Learned estimates of DFT results for materials that may not exist (not simulated directly)

Task: estimate the ML-DFT-HSE06 result for amorphous Sb8Si5Te76Se11 (remark: a learned potential made the glass).
Answer: estimated band gap excluding tail states 1.24 eV

Task: estimate the ML-DFT-r2SCAN result for a dilute Ga solute in Ni (Fm-3m).
Answer: heat of solution with respect to the pure elemental solute -0.98 eV

Task: estimate the ML-r2SCAN+rVV10 result for amorphous La69Y31 oxide (remark: a learned potential made the glass).
Answer: ΔE$_{form}$ -3.70 eV/atom

Q: What does ML-DFT-r2SCAN give for the (10$\bar{1}$0) facet of CsMgAsO$_{4}$ (#173)?
A: The E$_{surf}$ is 0.72 J m-2.